Estimated by a model fitted to DFT

## film of V<sub>2</sub>B<sub>3</sub>(010) (Cmcm) on Li<sub>3</sub>NbO<sub>4</sub>(100) (I-43m)
estimated r2SCAN+rVV10 results
remark: this method failed a lab check: work of separation
work of separation per unit area: 3.41 J/m²

## Pm-3n Mo3Si(110) on P63/mcm Hf5Ge3(10-10)
estimated r2SCAN+rVV10 results
work of separation per unit area: 4.72 J/m²

## film of Mo(110) (Im-3m) on La<sub>2</sub>O<sub>2</sub>Se(0001) (P-3m1)
estimated r2SCAN+rVV10 results
remark: this method failed a lab check: work of separation
work of separation per unit area: 1.52 J/m²

## film of CoGa(110) (Pm-3m) on K<sub>2</sub>Te(110) (Fm-3m)
estimated r2SCAN+rVV10 results
remark: this method failed a lab check: work of separation
work of separation per unit area: 0.7 J/m²

## film of ZrH<sub>2</sub>(101) (I4/mmm) on InS(100) (Pnnm)
estimated r2SCAN+rVV10 results
remark: this method failed a lab check: work of separation
work of separation per unit area: 0.86 J/m²

## film of TiGe<sub>2</sub>(001) (Fddd) on HfS<sub>2</sub>(0001) (P-3m1)
estimated r2SCAN+rVV10 results
remark: this method failed a lab check: work of separation
work of separation per unit area: 0.62 J/m²

## film of TiB(001) (Pnma) on TaNi<sub>3</sub>(010) (Pmmn)
estimated r2SCAN+rVV10 results
work of separation per unit area: 5.64 J/m²

## film of LiBr(110) (Fm-3m) on Y<sub>2</sub>O<sub>3</sub>(110) (Ia-3)
estimated r2SCAN+rVV10 results
work of separation per unit area: 1.14 J/m²

## film of YZn(111) (Pm-3m) on Ca<sub>4</sub>As<sub>2</sub>O(101) (I4/mmm)
estimated r2SCAN+rVV10 results
remark: this method failed a lab check: work of separation
work of separation per unit area: 1.43 J/m²

## film of TiAl<sub>3</sub>(001) (I4/mmm) on TaN(10-11) (P-62m)
estimated r2SCAN+rVV10 results
work of separation per unit area: 3.6 J/m²

## film of Cr<sub>3</sub>Si(111) (Pm-3n) on YScO<sub>3</sub>(110) (Pnma)
estimated r2SCAN+rVV10 results
remark: this method failed a lab check: work of separation
work of separation per unit area: 1.94 J/m²

## film of Na<sub>3</sub>OCl(110) (Pm-3m) on B<sub>6</sub>P(10-11) (R-3m)
estimated r2SCAN+rVV10 results
work of separation per unit area: 1.64 J/m²

## Cu(111) on ZnWO4(010) (wolframite structure)
estimated r2SCAN+rVV10 results
remark: this method failed a lab check: a work of adhesion's change between two substrates
interface separation energy: 0.75 J/m²

## film of Cu<sub>2</sub>ZnSiS<sub>4</sub>(010) (Pmn2<sub>1</sub>) on HfO<sub>2</sub>(111) (Fm-3m)
estimated r2SCAN+rVV10 results
work of separation per unit area: 0.71 J/m²

## film of Ti<sub>5</sub>Si<sub>3</sub>(10-10) (P6<sub>3</sub>/mcm) on AlN(10-10) (P6<sub>3</sub>mc)
estimated r2SCAN+rVV10 results
remark: this method failed a lab check: work of separation
work of separation per unit area: 2.74 J/m²

## film of Co(110) (Fm-3m) on Cr<sub>3</sub>C<sub>2</sub>(001) (Pnma)
estimated r2SCAN+rVV10 results
work of separation per unit area: 4.81 J/m²

## film of TiC(100) (Fm-3m) on Ti<sub>3</sub>InN(100) (Pm-3m)
estimated r2SCAN+rVV10 results
work of separation per unit area: 4.59 J/m²

## film of Ru<sub>5</sub>Si<sub>3</sub>(110) (Pbam) on TlBr(110) (Pm-3m)
estimated r2SCAN+rVV10 results
remark: this method failed a lab check: work of separation
work of separation per unit area: 1.28 J/m²

## Ga(010) on LiYF<sub>4</sub>(112) (scheelite structure)
estimated r2SCAN+rVV10 results
remark: this method failed a lab check: a work of adhesion's change between two substrates
interface separation energy: 0.3 J/m²

## film of BeAl<sub>2</sub>O<sub>4</sub>(010) (Pnma) on Rb<sub>2</sub>CaH<sub>4</sub>(001) (I4/mmm)
estimated r2SCAN+rVV10 results
work of separation per unit area: 0.99 J/m²

## film of NdMg<sub>2</sub>(111) (Fd-3m) on ZrTe<sub>3</sub>(10-1) (P2<sub>1</sub>/m)
estimated r2SCAN+rVV10 results
work of separation per unit area: 2.04 J/m²

## film of NdZn(111) (Pm-3m) on InF<sub>3</sub>(0001) (R-3c)
estimated r2SCAN+rVV10 results
remark: this method failed a lab check: work of separation
work of separation per unit area: 2.99 J/m²

## film of Rh(110) (Fm-3m) on TaRu(110) (P4/mmm)
estimated r2SCAN+rVV10 results
work of separation per unit area: 5.57 J/m²

## La(001) on YTaO<sub>4</sub>(−111) (M′-fergusonite structure)
estimated r2SCAN+rVV10 results
remark: this method failed a lab check: a work of adhesion's change between two substrates
interface separation energy: 1.26 J/m²